Crystal & Symmetry & Method & Spectral width of the hyperbolic regime [eV] \\
\hline
Hf$_{9}$InAl$_{2}$ & P4/mmm, No. 123 & ML-DFT-r2SCAN & 0.000 \\